Estimates, from a fitted model

# ML-estimated elastic constant C33 [GPa]; ML-estimated Knoop hardness [HV]; ML-estimated melting point [kelvins]; ML-estimated shear modulus [GPa]
HoMg$_{2}$: 89, 210, 1200, 25.2
Cr$_{2}$H$_{3}$NaO$_{8}$: 50, 220, 640, 14.4
AuPt$_{2}$Sr$_{5}$: 58, 170, 1200, 14.9
C$_{5}$La$_{3}$Nb$_{2}$Se$_{2}$: 200, 697, 2100, 54
Al$_{1.88}$Sc$_{0.12}$O$_{3}$: 403, 1800, 2000, 131
Mg0.98Fe0.02O2H2: 49.9, 370, 1000, 37.4
Pd0.24Zn0.76: 162, 280, 1100, 41.0
TmZr6N9: 393, 2100, 2500, 128
NbO$_{2}$Pd: 449, 766, 1800, 69
MoC: 818, 2400, 2900, 238
I4/mmm B$_{2}$LuNi$_{2}$Ta: 314, 1400, 2000, 103
CuK$_{4}$LiNiO$_{6}$: 92, 370, 1000, 21.0
I4/mmm B$_{2}$NbNi$_{2}$Y: 295, 1300, 1800, 96
Mg$_{0.035}$Zr$_{0.035}$Al$_{0.8835}$In$_{0.0465}$N: 331, 1600, 2300, 108
Se$_{4}$SiTeZn$_{3}$: 78, 300, 1300, 25.0
P-6m2 BaHf: 51, 100, 1300, 13.5